A fitted model's guesses for materials that may not exist (not simulated directly):

When MoIr6Cs (P4/mmm) is calculated with ML-DFT-r2SCAN, the plasma frequency is 4.30 eV.
When the Si–Te antisite pair in SiTe5 (Cmcm) (charge: 0) is calculated with ML-r²SCAN+rVV10, the formation energy of a pair of neighbouring anti-site defects is 1.61 eV.
We ran ML-DFT-r2SCAN on K4P2S6·4H2O (P21/c) and found that its electron effective mass m* is 0.94 mₑ.
We ran ML-DFT-r2SCAN on ScHf2N3 (P63/mmc) and found that its predicted bandgap energy is 0.00 eV.
We ran ML-r²SCAN+rVV10 on monolayer ZrS3 on Ir(100) and found that its unrelaxed W_sep is 3.20 J/m2.
We ran ML-r²SCAN+rVV10 on C14H18I2N2 (P21/c) and found that its hole effective mass mp* is 4.7 mₑ.
We ran ML-r²SCAN+rVV10 with HSE06 band edges on Nb(110) on SnO2-ended BaSnO3(001) (cubic perovskite structure) and found that its n-type Schottky barrier is -0.67 eV.
We ran ML-DFT-r2SCAN on the amorphous SiO2/HfO2 interface modified by a layer of molybdenum oxide (remark: a learned potential made the glass; this method failed a lab check; the HfO2 is largely crystalline) and found that its ΔVt is -0.245 V.
We ran ML-DFT-r2SCAN on the (100) surface of CuAuCrO5 (I-4) and found that its ionization energy is 6.75 eV.
We ran ML-DFT-r2SCAN on the (101) surface of AsBO4 (I41/amd) (from the bulk band edges) and found that its ionization energy is 8.22 eV.
We ran ML-DFT-r2SCAN on AlGaAs2(110) contacted by MgEr and found that its areal energy density of the interface is -1.50 J/m2.
When Rb2UNiF8 (Cmcm) is calculated with ML-r²SCAN+rVV10, the shear modulus G is 22.3 GPa.
We ran ML-DFT-r2SCAN on germanium difluoride (P212121) and found that its r2SCAN high-frequency relative permittivity is 2.99.
When Ru7Rh3B16 (R-3m) is calculated with ML-DFT-r2SCAN, the predicted bandgap energy is 0.00 eV.
We ran ML-DFT-r2SCAN on the (010) surface of magnesium germanide (C2/m) and found that its surface energy per unit area is 0.75 J/m2.
When amorphous Y51Si35Ti14 oxynitride with 17% N is calculated with ML-DFT-r2SCAN (remark: a learned potential made the glass), the formation energy is -3.06 eV per atom.